Formula	Space group	Functional	Interband ε2 at 3 eV
Ir12GaB5	Immm	ML-r2SCAN	17.0
CIrNiY2	P4/mmm	ML-r2SCAN	10.3
CCoLa2Mg	P4/mmm	ML-r2SCAN	8.4
CuRu4Ti3	R-3m	ML-r2SCAN	31.3